Surrogate-model predictions

ZnTe (F-43m), complex of substitutional Mo on the Zn sublattice and Zr at a Zn site by surrogate HSE06 => binding energy of the complex formed via Mo_Zn(0) + Zr_Zn(0) → Mo_Zn–Zr_Zn(0) 0.3 eV
β-Si3N4, complex of Ti substituting for Si and a Be_i interstitial by ML-estimated HSE06 => binding energy (positive if they attract) (Fermi level at the conduction band's bottom) 0.37 eV
InGaZnO4 (P2/m), nearest-neighbour configuration of the Hf_Ga substitutional defect and an interstitial Zn atom, an ordered alloy by ML-predicted HSE06 => binding energy of the neutral pair 0.38 eV
h-BN, Li_B-Na_B complex by ML-HSE06 => energy released by the reaction Li_B(-2) + Na_B(-1) → Li_B–Na_B(-3) -0.04 eV
diamond cubic Si (Fd-3m), F on the Si sublattice adjacent to one Ag atom in place of a host Si atom by surrogate HSE06 => stabilization energy of the pair in Ag_Si(0) + F_Si(0) → Ag_Si–F_Si(0) 2.83 eV
Hf0.5Zr0.5O2 in hafnia's polar orthorhombic form, with Hf and Zr in alternate (001) planes, single Ga atom replacing Hf immediately neighbouring interstitial Cu by ML-HSE06 => energy lowering upon pairing, Ga_Hf(-1) + Cu_i(+2) → Ga_Hf–Cu_i(+1) 1.03 eV
rhombohedral LaAlO3 (R-3c), nearest-neighbour configuration of one O atom in an interstitial position and the Mo-on-Al substitution by estimated HSE06 => pair binding energy at total charge +2 0.18 eV
bulk 2H-WS2, substitutional Re on the W site and Ta substituting for W on neighbouring sites by ML-HSE06 => binding energy with pair and constituents neutral 1.49 eV
corundum (Al2O3), single Zn atom replacing Al immediately neighbouring an extra Fe atom between lattice sites by ML-estimated HSE06 => binding energy for Zn_Al(-1) + Fe_i(+2) → Zn_Al–Fe_i(+1) 1.29 eV
2H-WSe2, nearest-neighbour pair of a single Ca atom replacing W and a single S atom replacing Se by ML-HSE06 => fixed-charge binding energy for Ca_W(-3) + S_Se(0) → Ca_W–S_Se(-3) 0.23 eV
wurtzite AlN, substitutional Mn on the Al site with a single N vacancy as its nearest neighbour by ML-predicted HSE06 => stabilization energy of the pair in Mn_Al(-1) + v_N(+1) → Mn_Al–v_N(0) 1.52 eV
cuprite Cu2O, V_O vacancy beside an Ag atom occupying a Cu site by ML-HSE06 => binding energy in the neutral charge state 0.37 eV
HfO2 (Pca21), interstitial Be next to the Sn-on-Hf substitution by ML-estimated HSE06 => binding energy of the neutral pair 0.85 eV
diamond-cubic Ge, nearest-neighbour configuration of interstitial Cr and an empty Ge lattice site by estimated HSE06 => binding energy associated with v_Ge(-3) + Cr_i(+1) → v_Ge–Cr_i(-2) 2.58 eV
α-quartz SiO2, extra, interstitial Li atom paired with interstitial Li by ML-HSE06 => binding energy for E_F pinned at mid-gap -1.17 eV
monoclinic ZrO2 (P21/c), Be on Zr's site next to Y on Zr's site by estimated HSE06 => binding energy at E_F = mid-gap -0.05 eV
zinc-blende InP, Ge on the In sublattice as a nearest neighbour of one Cd atom in place of a host In atom by ML-HSE06 => neutral binding energy 1.67 eV
hexagonal La2O3, nearest-neighbour configuration of the C interstitial and one Li atom in place of a host La atom by estimated HSE06 => reaction energy gain for Li_La(-2) + C_i(-2) → Li_La–C_i(-4) -0.02 eV
wurtzite ZnO, Si_Zn-Be_i pair by estimated HSE06 => neutral-state association energy -0.72 eV
bixbyite In2O3, Mo_In-Cl_i pair by ML-HSE06 => complex binding energy, Mo_In(+1) + Cl_i(+1) + e⁻ → Mo_In–Cl_i(+1) 0.12 eV
β-Ga2O3, complex of Mn at a Ga site and a Zn_Ga substitution by ML-HSE06 => pair binding energy for a Fermi level at the host's own trapped hole's level -0.09 eV
cubic diamond (C), Se_C substitutional defect as a nearest neighbour of Mn substituting for C by ML-HSE06 => Fermi-level-dependent binding energy at the conduction band's bottom 2.57 eV
wurtzite GaN (P63mc), O occupying one N site in the first coordination shell of As substituting for Ga by surrogate HSE06 => binding energy with the Fermi level at the valence band's top -1.57 eV
4H-SiC (P63mc), first-neighbour pair formed by one Co atom in place of a host C atom and one Li atom in an interstitial position by estimated HSE06 => complex binding energy with E_F at the valence band's top -0.63 eV